Predictions of a model fitted to DFT for real and hypothetical materials (not simulated directly).

ML-r²SCAN run on MgNiP2O7 (P21) finished: vibrational free energy (200 K) = 86.6 meV/atom
ML-r2SCAN+rVV10 run on Ba4As2Te (Fd-3m) finished: vibrational free energy (200 K) = -28.8 meV/atom